compound & symmetry & theory & remark & predicted derivative of the band gap with respect to ln V [eV] \\
\hline
La$_2$Cr$_4$NiSn$_3$BiO$_{17}$ & P2$_1$/m & ML-r2SCAN+U & - & -1.00 \\
Nb$_3$AlAs$_3$P$_3$O$_{24}$ & R3 & ML-r2SCAN+U & - & -1.65 \\
Ag$_2$MgMn$_3$O$_8$ & P4$_3$32 & ML-r2SCAN+U & - & -1.50 \\
Rb$_3$Nb$_3$O$_6$(BO$_3$)$_2$ & P31m & ML-r2SCAN meta-GGA & - & -0.71 \\
YCuMnTe$_3$ & Cmcm & ML-r2SCAN+rVV10 & - & 1.19 \\
LiNbO$_3$ & C2/m & ML-r2SCAN meta-GGA & - & -0.36 \\
(CH$_4$)$_2$V$_3$O$_8$ & P2$_1$ & ML-r2SCAN+U+rVV10 & - & 0.50 \\
ordered Hf$_{0.25}$Ti$_{0.75}$O$_2$ & P-1 & ML-r2SCAN+U & - & -0.04 \\
PaNb$_2$TlIn$_2$O$_{12}$ & Pban & ML-r2SCAN meta-GGA & - & -4.53 \\
B$_8$H$_2$Cu$_2$O$_6$ & R-3 & ML-r2SCAN+rVV10 & - & 0.00 \\
Rb$_3$AuIn$_4$ & Pmmn & ML-r2SCAN meta-GGA & - & 0.75 \\
Al$_2$Te$_2$Se & Pm & ML-r2SCAN+rVV10 & - & 2.00 \\
Na$_3$CaHP$_2$O$_8$ & P-1 & ML-r2SCAN meta-GGA & - & -5.98 \\
LuSc$_7$Al$_{24}$N$_{32}$ & Cmm2 & ML-r2SCAN meta-GGA & - & -0.89 \\
NiMg$_3$O$_4$ & Cmmm & ML-r2SCAN meta-GGA & - & -1.39 \\
Sm$_2$MoO$_6$ & P4$_2$/mnm & ML-r2SCAN meta-GGA & 4f levels left out & -1.82 \\
ZnTiK$_2$F$_6$ & Fm-3m & ML-r2SCAN+U & - & 0.70 \\
Ba$_3$Hf$_2$TiS$_9$ & P-3m1 & ML-r2SCAN meta-GGA & - & 1.08 \\
C$_{15}$H$_{14}$FeO$_4$ & Cc & ML-r2SCAN meta-GGA & - & -0.26 \\
RbAs & Immm & ML-r2SCAN+rVV10 & - & -0.96 \\
WH$_4$V$_3$O$_7$ & P-1 & ML-r2SCAN+U+rVV10 & - & 1.42 \\
C24H22Rb2O12P4 & P-1 & ML-r2SCAN+rVV10 & - & 1.29 \\
KAl(SO$_4$)$_2$ & C2/m & ML-r2SCAN meta-GGA & - & -4.51 \\
K$_2$Mo$_4$O$_{13}$ & C2/m & ML-r2SCAN meta-GGA & - & 0.43 \\
MnMo$_2$O$_4$ & I4$_1$/a & ML-r2SCAN+U & - & 1.36 \\
ScF$_3$ & P-3c1 & ML-r2SCAN meta-GGA & - & -3.84 \\
NbO$_3$ & P-1 & ML-r2SCAN+rVV10 & - & 0.01 \\
La$_2$BaO$_4$ & Pnna & ML-r2SCAN+rVV10 & - & 1.61 \\
C$_2$H$_{10}$Zn$_2$Mn$_2$O$_{16}$S$_4$ & P-1 & ML-r2SCAN+rVV10 & - & 1.11 \\
NaMoO(Sb$_2$O$_7$) & P2$_1$2$_1$2$_1$ & ML-r2SCAN+U & - & -0.40 \\
CsGdSe2 & P-4m2 & ML-r2SCAN+rVV10 & - & 1.26 \\